Rough figures, taken from calculations and perturbed at random

| crystal | symmetry | case | functional | remark | result |
|---|---|---|---|---|---|
| HfZrO4 | Pc | nearest-neighbour pair of N substituting for O and a single C atom replacing O, an ordered alloy | approximate HSE06 | a level of C_O–N_O may be missing | (+3/+1) level measured from the valence band maximum 3.33 eV |
| β-Ga2O3 | - | Ge_Ga-Ti_Ga complex | approximate HSE06 | - | binding energy associated with Ge_Ga(+1) + Ti_Ga(0) → Ge_Ga–Ti_Ga(+1) 0.3 eV |
| HfSiO4 | I41/amd | Cl_O + V_O complex, q = +1, zircon-type | approximate HSE06 | At the highest saddle the closed shell isn't the lowest electronic state | long-range migration barrier (in all three dimensions) 4.31 eV |
| monoclinic HfO2 | - | one F atom in an interstitial position as a nearest neighbour of substitutional Ba on the Hf site | approximate HSE06 | Ba_Hf–F_i can rearrange into a lower defect; the host may rearrange around Ba_Hf(0); F_i can rearrange into a lower defect | stabilization energy of the pair in Ba_Hf(0) + F_i(-1) → Ba_Hf–F_i(-1) 1.71 eV |